Machine-learning estimates, not calculations

1. 4H-SiC [P63mc], Ga replacing a C atom next to a Fe interstitial: estimated HSE06 (remark: shallow levels aren't counted) ε(+2/+1) above the valence band maximum 0.39 eV
2. monoclinic HfO2, Na at an interstitial site next to a single Li interstitial: ML-estimated HSE06 (remark: shallow levels aren't counted) (+2/0) level measured from the valence band maximum 5.06 eV